Surrogate-model predictions

zinc-blende silicon carbide, pair made of aluminum incorporated on the silicon sublattice and beryllium incorporated on the carbon sublattice / ML-DFT-HSE06 / association energy for neutral defects (energy cost of separating the pair) 1.39 eV
monoclinic hafnium oxide, pair made of boron incorporated on the hafnium sublattice and fluorine incorporated on the oxygen sublattice / estimated DFT-HSE06 / association energy for neutral defects (energy cost of separating the pair) 5.4 eV